Estimates from a network trained on simulations for possibly hypothetical materials:

amorphous Al39Co39N22 at 2.458 g/cm³ by ML-r²SCAN+rVV10 (remark: a learned potential made the glass; the potential biases the coordination) => mean coordination 6.9
a-Si0.03C0.83H0.14 (2.087 g/cc) by ML-r²SCAN+rVV10 (remark: a learned potential made the glass; the potential biases the coordination) => mean coordination 3.1